Estimates for ideal, clean interfaces

* P-31m Ta2N(0001) on P-6m2 ZrTe(10-11): ML-predicted r²SCAN+rVV10 work of separation 3.48 J/m²
* Pt(001)/rutile-type GeO2(101) interface: ML-predicted r²SCAN+rVV10 (remark: this method failed a lab check: a work of adhesion's change between two substrates) work of separation 1.68 J/m²
* orthorhombic TaB(010) grown on hexagonal TaB2(0001): ML-predicted r²SCAN+rVV10 work of separation 6.06 J/m²
* cubic Al(100) grown on rhombohedral CdCl2(0001): ML-predicted r²SCAN+rVV10 (remark: this method failed a lab check: work of separation) work of separation 0.24 J/m²
* orthorhombic FeAl3Si2(110) grown on hexagonal HfB2(10-11): ML-predicted r²SCAN+rVV10 work of separation 3.13 J/m²
* cubic HoRh(110) grown on tetragonal Zr3Te(110): ML-predicted r²SCAN+rVV10 work of separation 3.19 J/m²
* hexagonal Hf(0001) grown on cubic Co2FeAl(110): ML-predicted r²SCAN+rVV10 work of separation 4.4 J/m²
* I4/mcm Hf2Si(211) on R3m InSe(0001): ML-predicted r²SCAN+rVV10 (remark: this method failed a lab check: work of separation) work of separation 1.29 J/m²
* tetragonal Ba2ZrS4(001) grown on hexagonal InN(0001)B: ML-predicted r²SCAN+rVV10 work of separation 1.28 J/m²
* Fm-3m TaN(100) on P-3m1 Ge2Sb2Te5(0001): ML-predicted r²SCAN+rVV10 (remark: this method failed a lab check: work of separation) work of separation 0.84 J/m²
* Pnma PdGe(101) on I222 Ag2BaSnSe4(010): ML-predicted r²SCAN+rVV10 (remark: this method failed a lab check: work of separation) work of separation 0.92 J/m²
* hexagonal MoC(10-10) grown on cubic VIr3(110): ML-predicted r²SCAN+rVV10 work of separation 5.41 J/m²
* cubic Ir(100) grown on tetragonal MnIr(112): ML-predicted r²SCAN+rVV10 work of separation 5.16 J/m²
* hexagonal CoSn(0001) grown on cubic InSb(111)B: ML-predicted r²SCAN+rVV10 (remark: this method failed a lab check: work of separation) work of separation 2.31 J/m²
* tetragonal TiAlN2(001) [rock salt (100)] grown on cubic Au(110): ML-predicted r²SCAN+rVV10 work of separation 2.15 J/m²
* hexagonal Pt2B(10-10) grown on hexagonal ScAl3C3(0001): ML-predicted r²SCAN+rVV10 (remark: this method failed a lab check: work of separation) work of separation 2.75 J/m²
* Pnma Ca2Ge(100) on Pnma BaCl2(100): ML-predicted r²SCAN+rVV10 work of separation 0.62 J/m²
* P213 PdGa(111) on Fm-3m Rh2P(111): ML-predicted r²SCAN+rVV10 work of separation 3.07 J/m²
* CuAu(101)/LaGaO3(100) interface: ML-predicted r²SCAN+rVV10 (remark: this method failed a lab check: a work of adhesion's change between two substrates) work of separation 1.01 J/m²
* tetragonal FeNi(001) grown on orthorhombic SrHfO3(010): ML-predicted r²SCAN+rVV10 (remark: this method failed a lab check: work of separation) work of separation 2.19 J/m²
* orthorhombic Pd3S(111) grown on hexagonal Ti3Al(10-10): ML-predicted r²SCAN+rVV10 work of separation 4.15 J/m²
* hexagonal Hf5Si3(0001) grown on trigonal AgScSe2(10-10): ML-predicted r²SCAN+rVV10 (remark: this method failed a lab check: work of separation) work of separation 2.38 J/m²
* hexagonal Hf(10-10) grown on monoclinic MoO2(010): ML-predicted r²SCAN+rVV10 work of separation 4.31 J/m²
* cubic Tl2PtCl6(100) grown on rhombohedral BaTiF6(01-12): ML-predicted r²SCAN+rVV10 work of separation 0.17 J/m²
* Fd-3m HfMo2(100) on Fm-3m ThN(100): ML-predicted r²SCAN+rVV10 work of separation 3.56 J/m²
* Re(0001)/Ta2C(01−12) interface: ML-predicted r²SCAN+rVV10 (remark: this method has passed no lab check, and failed one on pairs that react) work of separation 4.36 J/m²
* tetragonal BaTiO3(110) grown on tetragonal LaOF(001): ML-predicted r²SCAN+rVV10 work of separation 1.65 J/m²
* R-3 BaSnF6(11-20) on P-3m1 MgBr2(0001): ML-predicted r²SCAN+rVV10 work of separation 0.19 J/m²
* Fm-3m Pd(111) on Fm-3m ThO2(111): ML-predicted r²SCAN+rVV10 (remark: this method failed a lab check: work of separation) work of separation 1.34 J/m²
* cubic C(111) grown on trigonal Mg3Sb2(0001): ML-predicted r²SCAN+rVV10 work of separation 2.43 J/m²
* hexagonal Hf5Al3N(10-10) grown on cubic LaPt2(110): ML-predicted r²SCAN+rVV10 work of separation 3.43 J/m²
* Pm-3n Nb3Au(111) on Im-3m Nb(110): ML-predicted r²SCAN+rVV10 work of separation 4 J/m²